Surrogate-model predictions

C(0001) [P6₃/mmc] grown on ZnTiO₃(0001) [R3̄] was studied in estimated r²SCAN+rVV10 (remark: this method failed a lab check: work of separation), where its interface separation energy equals 0.42 J m-2.